Surrogate-model predictions

formula	space group	system	method	result
monoclinic hafnium oxide	-	Cu-Fe pair (Cu_i–Fe_Hf)	ML-estimated HSE06	pair binding energy (isolated defects minus complex) for n-type limit, E_F = E_c 0.23 eV
4H-SiC	P63mc	Mg on Si's site next to interstitial Na	ML-estimated HSE06	pair binding energy (isolated defects minus complex) for (Mg_Si–Na_i)⁺ from Mg_Si⁰ + Na_i⁺ 0.52 eV